Output of a DFT surrogate (not calculations).

A neutral nitrogen monovacancy in Ca₄MgN [C2/m, No. 12] (in the nitrogen-rich limit) was studied in ML-DFT-r2SCAN, where its formation energy equals 2.80 eV.
Within ML-r2SCAN+rVV10 with HSE06 band edges, hexagonal GaAs(101̄0) with a Ca₄Sb₂O(001) overlayer is found to have a valence band step from the substrate to the film of 0.09 eV.